# Machine-learning estimates for known or invented materials (not calculations)

When Sr2FeO3Cl [P4/nmm] (at 300 K) is calculated with ML-r2SCAN+U, the isotopically pure lattice thermal conductivity is 4 W/(m K).

When CuGaSeO [Cc, #9] (temperature: 300) is calculated with ML-r2SCAN+rVV10, the isotropic average of the lattice thermal conductivity tensor at 300 K without isotopic disorder (phonon Boltzmann equation, r2SCAN meta-GGA) is 4 W/(m K).

When YRhTe [P1] is calculated with ML-r2SCAN+rVV10, the isotropic average of the lattice thermal conductivity tensor at 300 K without isotopic disorder (phonon Boltzmann equation, r2SCAN meta-GGA) is 4 W/(m K).

We ran ML-DFT (r2SCAN) on NaBO2 [I-42d, #122] (300 K) and found that its isotopically pure lattice thermal conductivity is 12 W/(m K).